A fitted model's guesses for materials that may not exist (not simulated directly)

When amorphous Al–Sn–Se (60 at.% Al, 14 at.% Sn and 26 at.% Se) is calculated with ML-r2SCAN+rVV10 (remark: a learned potential made the glass), the Young's modulus is 64 GPa. When a Pd(110) contact to 1L-WSi2N4 is calculated with ML-r2SCAN+rVV10, the work per unit area to rigidly separate the interface is 0.8 J/m2. We ran ML-HSE06 on Va_{P} in BeSiP2 (I-42d, #122) (remark: further charges may be stable) and found that its (+1/0) CTL above the VBM is 1.1 eV. We ran an ML model of the study of a defect (r2SCAN, against HSE06's band edges) on Zn_{Y} in ZnY2SnN4 (Pc, #7) (remark: further charges may be stable) and found that its defect formation enthalpy at mid-gap EF under the growth conditions most favourable to the defect is 1.6 eV. We ran ML-r2SCAN+rVV10 on Si6Ge2H12N3O5 (C222, #21) and found that its mh* is 4 m_e. We ran ML-r2SCAN+rVV10 on a P63mc CdSe(10-10)/Fm-3m LiI(110) junction (remark: this method failed a lab check) and found that its interfacial work of separation is 0.3 J/m2. We ran ML-r2SCAN+rVV10 on an I4/mmm NbGa3(101)/P6222 NbGe2(0001) junction, lattice match 3 (remark: this method failed a lab check) and found that its interfacial work of separation is 3.2 J/m2. When CuGe3 (Cmcm, #63) is calculated with ML-r2SCAN, the average linear thermal expansion coefficient at 300 K is 15 ppm/°C.